Estimated by a model fitted to DFT

When one O atom in an interstitial position immediately neighbouring Cr at an interstitial site in 4H-SiC is calculated with ML-HSE06, the complex binding energy, Cr_i(+2) + O_i(0) → Cr_i–O_i(+2) is 1.4 eV.
When As migration by the vacancy mechanism in ZnSe (space group F-43m) (zinc-blende, on Se's site, paired with a vacancy of Se, charge +1) is calculated with surrogate r2SCAN, the diffusion barrier is 1.8 eV.
When interstitial Zr carrying total charge +3 in rutile SnO2 is calculated with ML-HSE06, the activation energy for migration is 1.2 eV.
We ran surrogate HSE06 on Y replacing an Al atom beside Sn replacing a La atom in rhombohedral LaAlO3 and found that its binding energy (positive if they attract) (Sn_La(+1) + Y_Al(+1) → Sn_La–Y_Al(+2)) is 0.41 eV.
We ran surrogate HSE06 on the +3 state of the Mn interstitial in Si2N2O (space group Cmc21) (orthorhombic) and found that its long-range migration barrier is 0.57 eV.
We ran estimated HSE06 on one Ba atom in place of a host Si atom adjacent to the Be-on-Si substitution in alpha-quartz SiO2 (remark: shallow levels aren't counted) and found that its -2/-3 level relative to the VBM is 5.02 eV.
We ran ML-estimated HSE06 on Mg on Ga's site next to Na on Ga's site in zinc-blende GaAs (space group F-43m) (remark: shallow levels aren't counted) and found that its transition level above valence band (0/-1) is 0.15 eV.
When the Ti-on-In substitution and one P atom in place of a host In atom side by side in bixbyite In2O3 is calculated with ML-HSE06, the pair binding energy at total charge +1 is 0.37 eV.
When a Na_Al substitution next to an extra, interstitial oxygen atom in α-Al2O3 (space group R-3c) is calculated with estimated HSE06 (remark: shallow levels aren't counted), the +2/+1 level relative to the VBM is 0.4 eV.
When a complex of arsenic at an oxygen site and indium substituting for lanthanum in hexagonal La2O3 (space group P-3m1) is calculated with estimated HSE06 (remark: shallow levels aren't counted), the ε(0/-1) referenced to the valence band edge is 2.63 eV.
We ran surrogate HSE06 on a single Br atom replacing N directly beside one H atom in an interstitial position in β-Si3N4 and found that its pair binding energy for a Fermi level at mid-gap is 1.47 eV.
We ran surrogate r2SCAN on Mn_int in the 0 charge state in HfZrO4 (ordered ferroelectric) and found that its migration barrier is 1.66 eV.